# Output of a DFT surrogate for materials that may not exist

With ML-HSE06 + SOC, we obtain for the InAlAs (In fraction 0.6875)/GaAsSb (Sb fraction 0.6875) interface on a (110) AlP0.125Sb0.875 substrate (remark: this method failed a lab check) a CBO (second layer relative to the first layer) of 0.21 eV. Calculations on triclinic Y4MnN5 (#2) with ML-r²SCAN yield an effective mass of electrons of 1.08 m_0.